Calculated results with some random noise added

Calculations on Mg on Hf's site next to Si on Hf's site in monoclinic HfO2 with approximate HSE06 (remark: the host may rearrange around Mg_Hf–Si_Hf(0)) yield a binding energy of the pair in charge state 0 of 1.07 eV.

With approximate HSE06, we obtain for the nearest-neighbour configuration of a single H interstitial and a single N vacancy in α-GaN a complex binding energy, v_N(+1) + H_i(-1) → v_N–H_i(0) of 1.98 eV.

With approximate HSE06, we obtain for the Y_Al-V_Al complex in alpha-Al2O3 (remark: Y_Al–v_Al(+2) can rearrange into a lower defect; the host may rearrange around Y_Al–v_Al(+2); Y_Al–v_Al can rearrange into a lower defect; v_Al(+2) can rearrange into a lower defect; the host may rearrange around v_Al(+2); v_Al can rearrange into a lower defect) a charge-conserving binding energy for Y_Al(0) + v_Al(+2) → Y_Al–v_Al(+2) of 0.86 eV.

Calculations on the Au interstitial in charge state +1 in CaF2 (Fm-3m) (fluorite-type) with approximate r2SCAN yield a migration barrier (in all three dimensions) of 1.35 eV.

Calculations on a complex of interstitial C and a C atom at an interstitial site in 4H-SiC (P63mc) with approximate HSE06 yield a binding energy (positive if they attract) (C_i(+1) + C_i(+1) → C_i–C_i(+2)) of 3.36 eV.

Calculations on the interstitial Al atom [+3] in HfSiO4 (I41/amd) (zircon-type) with approximate HSE06 yield a hopping barrier for long-range diffusion (along [0 0 1]) of 0.62 eV.

Calculations on vanadium diffusing interstitially in cubic BAs (F-43m, cubic) (zinc-blende, net charge 0, unpaired electrons: 1) with approximate DFT-r2SCAN (remark: If the spin changes on the way, to 3 unpaired electrons, the barrier in r2SCAN could be as low as 2.75 eV; If the spin changes on the way, to 3 unpaired electrons, the barrier in HSE06 could be as low as 2.60 eV) yield a migration barrier (in all three dimensions) of 3.15 eV.

Calculations on a Ga_Ge substitution next to Si on the Ge site in rutile GeO2 with approximate HSE06 yield an association energy for Ga_Ge(0) + Si_Ge(0) + h⁺ → Ga_Ge–Si_Ge(+1) of 0.43 eV.

With approximate r2SCAN, we obtain for the Fe interstitial with charge +2 in Si2N2O (Cmc21) (orthorhombic, unpaired electrons: 4) a diffusion barrier (along [0 0 1]) of 0.21 eV.

Calculations on Li occupying one Ga site directly beside Sn substituting for Ga in beta-Ga2O3 (C2/m) with approximate HSE06 yield a pair binding energy (Li_Ga(-1) + Sn_Ga(+1) → Li_Ga–Sn_Ga(0)) of 0.49 eV.

With approximate HSE06, we obtain for a complex of lithium substituting for zinc and a tin atom occupying a gallium site in InGaZnO4 (P2/m) (an ordered alloy) a neutral complex dissociation energy of 2.45 eV.

Calculations on Au on Si's site in silicon with approximate HSE06 (remark: at or just beyond a band edge in HSE06) yield a E(-1/-2) − E_VBM of 0.63 eV.